Approximate values from a learned model (not calculations).

Compound	Functional	Remark	Result
amorphous Nb0.7Si0.3O2.35/InAs insulator-semiconductor interface	ML-r2SCAN with hybrid band edges	a learned potential made the glass; this method failed a lab check	band offset CBM(Nb0.7Si0.3O2.35) − CBM(InAs) 2.2 eV
amorphous Zn0.9Ti0.1O1.1/GaN insulator-semiconductor interface	ML-r2SCAN with hybrid band edges	a learned potential made the glass; this method failed a lab check	band offset CBM(Zn0.9Ti0.1O1.1) − CBM(GaN) -0.4 eV
amorphous SiTiO4/InSb insulator-semiconductor interface	ML-r2SCAN with hybrid band edges	a learned potential made the glass; this method failed a lab check	band offset CBM(SiTiO4) − CBM(InSb) 2.6 eV
amorphous Al0.5Pr0.5O1.29N0.14 on GaN	ML-r2SCAN with hybrid band edges	a learned potential made the glass; this method failed a lab check; 4f levels left out	band offset CBM(Al0.5Pr0.5O1.29N0.14) − CBM(GaN) 1.8 eV
amorphous Al0.9Sn0.1O1.13N0.28/GaN insulator-semiconductor interface	ML-r2SCAN with hybrid band edges	a learned potential made the glass; this method failed a lab check	band offset CBM(Al0.9Sn0.1O1.13N0.28) − CBM(GaN) 1.0 eV
amorphous Al2Si2O7/ML WS2 insulator-semiconductor interface	ML-r2SCAN with hybrid band edges	a learned potential made the glass; this method failed a lab check	band offset CBM(Al2Si2O7) − CBM(WS2) 2.2 eV
amorphous Nd2Zn2O5/AlGaAs2 insulator-semiconductor interface	ML-r2SCAN with hybrid band edges	a learned potential made the glass; this method failed a lab check; 4f levels left out	band offset CBM(Nd2Zn2O5) − CBM(AlGaAs2) 0.2 eV
amorphous In0.7B0.3O0.6N0.6 on GaN	ML-r2SCAN with hybrid band edges	a learned potential made the glass; this method failed a lab check	band offset CBM(In0.7B0.3O0.6N0.6) − CBM(GaN) -0.8 eV
amorphous Ta0.9Pr0.1O2.4/ML MoS2 insulator-semiconductor interface	ML-r2SCAN with hybrid band edges	a learned potential made the glass; this method failed a lab check; 4f levels left out	band offset CBM(Ta0.9Pr0.1O2.4) − CBM(MoS2) 1.3 eV
amorphous BN/4H-SiC insulator-semiconductor interface	ML-r2SCAN with hybrid band edges	a learned potential made the glass; this method failed a lab check	band offset CBM(BN) − CBM(4H-SiC) 2.2 eV
amorphous Zr0.9Ta0.1O1.49N0.37/ML MoS2 insulator-semiconductor interface	ML-r2SCAN with hybrid band edges	a learned potential made the glass; this method failed a lab check	band offset CBM(Zr0.9Ta0.1O1.49N0.37) − CBM(MoS2) 1.5 eV
amorphous AlNbO4/Si insulator-semiconductor interface	ML-r2SCAN with hybrid band edges	a learned potential made the glass; this method failed a lab check	band offset CBM(AlNbO4) − CBM(Si) 0.5 eV
amorphous Hf0.8Sr0.2O1.1N0.47/4H-SiC insulator-semiconductor interface	ML-r2SCAN with hybrid band edges	a learned potential made the glass; this method failed a lab check	band offset CBM(Hf0.8Sr0.2O1.1N0.47) − CBM(4H-SiC) 0.3 eV
amorphous Ta0.7La0.3O2.2 on GaN	ML-r2SCAN with hybrid band edges	a learned potential made the glass; this method failed a lab check	band offset CBM(Ta0.7La0.3O2.2) − CBM(GaN) 1.6 eV
amorphous Si0.7Zr0.3O1.45N0.36/4H-SiC insulator-semiconductor interface	ML-r2SCAN with hybrid band edges	a learned potential made the glass; this method failed a lab check	band offset CBM(Si0.7Zr0.3O1.45N0.36) − CBM(4H-SiC) 1.5 eV
amorphous Hf0.7Ca0.3S1.7 on GaN	ML-r2SCAN with hybrid band edges	a learned potential made the glass; this method failed a lab check	band offset CBM(Hf0.7Ca0.3S1.7) − CBM(GaN) 1.1 eV
amorphous AlNbO4 on 3C-SiC	ML-r2SCAN with hybrid band edges	a learned potential made the glass; this method failed a lab check	band offset CBM(AlNbO4) − CBM(3C-SiC) 1.1 eV
amorphous Zr0.8Ga0.2O1.9 on Ge	ML-r2SCAN with hybrid band edges	a learned potential made the glass; this method failed a lab check	band offset CBM(Zr0.8Ga0.2O1.9) − CBM(Ge) 2.1 eV
amorphous Zr0.7Zn0.3O1.7/4H-SiC insulator-semiconductor interface	ML-r2SCAN with hybrid band edges	a learned potential made the glass; this method failed a lab check	band offset CBM(Zr0.7Zn0.3O1.7) − CBM(4H-SiC) 0.3 eV
amorphous Lu0.7Zr0.3O1.65/GaN insulator-semiconductor interface	ML-r2SCAN with hybrid band edges	a learned potential made the glass; this method failed a lab check	band offset CBM(Lu0.7Zr0.3O1.65) − CBM(GaN) 1.5 eV
amorphous Ca0.7Si0.3O1.3 on SiGe	ML-r2SCAN with hybrid band edges	a learned potential made the glass; this method failed a lab check	band offset CBM(Ca0.7Si0.3O1.3) − CBM(SiGe) 2.3 eV
amorphous Sn0.9Y0.1O1.95 on AlGaAs2	ML-r2SCAN with hybrid band edges	a learned potential made the glass; this method failed a lab check	band offset CBM(Sn0.9Y0.1O1.95) − CBM(AlGaAs2) -1.6 eV
amorphous B0.6Ti0.4O1.46N0.16/Ge insulator-semiconductor interface	ML-r2SCAN with hybrid band edges	a learned potential made the glass; this method failed a lab check	band offset CBM(B0.6Ti0.4O1.46N0.16) − CBM(Ge) 1.8 eV
amorphous Ca0.6Sc0.4O1.2 on GaN	ML-r2SCAN with hybrid band edges	a learned potential made the glass; this method failed a lab check	band offset CBM(Ca0.6Sc0.4O1.2) − CBM(GaN) 1.5 eV
amorphous Al0.9Hf0.1O1.33N0.15 on 4H-SiC	ML-r2SCAN with hybrid band edges	a learned potential made the glass; this method failed a lab check	band offset CBM(Al0.9Hf0.1O1.33N0.15) − CBM(4H-SiC) 0.9 eV
amorphous Tb0.6B0.4O1.5/ML WSe2 insulator-semiconductor interface	ML-r2SCAN with hybrid band edges	a learned potential made the glass; this method failed a lab check; 4f levels left out	band offset CBM(Tb0.6B0.4O1.5) − CBM(WSe2) 2.6 eV
amorphous Hf0.6Tm0.4O1.8/Si insulator-semiconductor interface	ML-r2SCAN with hybrid band edges	a learned potential made the glass; this method failed a lab check; 4f levels left out	band offset CBM(Hf0.6Tm0.4O1.8) − CBM(Si) 1.6 eV
amorphous TiO2/SiGe insulator-semiconductor interface	ML-r2SCAN with hybrid band edges	a learned potential made the glass; this method failed a lab check	band offset CBM(TiO2) − CBM(SiGe) 0.4 eV
amorphous P0.8Sc0.2O2.3 on Ga2AsSb	ML-r2SCAN with hybrid band edges	a learned potential made the glass; this method failed a lab check	band offset CBM(P0.8Sc0.2O2.3) − CBM(Ga2AsSb) 4.3 eV
amorphous Al0.9La0.1O1.5 on monolayer WSe2	ML-r2SCAN with hybrid band edges	a learned potential made the glass; this method failed a lab check	band offset CBM(Al0.9La0.1O1.5) − CBM(WSe2) 1.7 eV
amorphous Ga0.6Ta0.4O1.9/GaAs insulator-semiconductor interface	ML-r2SCAN with hybrid band edges	a learned potential made the glass; this method failed a lab check	band offset CBM(Ga0.6Ta0.4O1.9) − CBM(GaAs) 1.2 eV
amorphous Ge0.9Nb0.1O2.05/4H-SiC insulator-semiconductor interface	ML-r2SCAN with hybrid band edges	a learned potential made the glass; this method failed a lab check	band offset CBM(Ge0.9Nb0.1O2.05) − CBM(4H-SiC) 0.3 eV